Values estimated by a neural network for known or invented materials (not first-principles results).

ML-r2SCAN meta-GGA run on TlAg47S24 (P2/m, No. 10), at 300 K finished: isotope-pure lattice thermal conductivity (LTC) = 0.315 W/m-K
ML-r2SCAN+rVV10 with HSE06 band edges run on Fm-3m RbF(100) on Pm-3m SrZrO3(110), fit 2 finished: VBO (RbF − SrZrO3) = -2.73 eV
ML-HSE06 hybrid DFT run on In2TeSe5 (P1), Se vacancy (remark: further charges may be stable) finished: donor level (+1/0) above E_v = 0.58 eV
ML-r2SCAN+rVV10 run on amorphous Te32Bi18Se32S18 (remark: a learned potential made the glass) finished: Young's modulus of elasticity = 19.4 GPa
ML-r2SCAN+rVV10 run on amorphous Zr0.43B0.41N0.16 (ρ = 2.343 g/cm³) (remark: a learned potential made the glass) finished: formation energy E_f = -0.78 eV per atom
ML-r2SCAN+rVV10 run on CsGdMnTe3 (Cmcm) finished: electron effective mass = 4.4 m_0
ML-r2SCAN meta-GGA run on amorphous SiO2/HfO2 with a mixed-oxide dipole layer (50% Al, 50% Ba) (remark: a learned potential made the glass; this method failed a lab check; the HfO2 is largely crystalline) finished: ΔV_th = -0.737 V
ML-r2SCAN+rVV10 run on Sr(111) deposited on Nb-terminated aluminium diboride-type NbB2(0001) (remark: this method failed a lab check) finished: ideal work of separation = 2.07 J/m2
ML-HSE06 hybrid DFT run on AgCu2F5 (P21/m, No. 11) finished: estimated VBM–CBM gap = 3.48 eV
ML-r2SCAN meta-GGA run on VNi12Zn3 (P4/mmm) finished: estimated VBM–CBM gap = 0.00 eV
ML-HSE06 with spin-orbit coupling where it matters, averaged at 300 K, over all directions run on Cs3Li3Mg7Te3SeS6 (I-4m2, No. 119) finished: HSE06 mean hole effective mass m_h* = 1.02 m_0
ML-r2SCAN meta-GGA run on SiO2/HfO2 (amorphous, oxide dipole layer with La/Sn = 50/50, La + Sn dose: 3.6×10¹⁴ atoms/cm²) (remark: a learned potential made the glass; this method failed a lab check; the HfO2 is largely crystalline) finished: ΔV_th = -0.366 V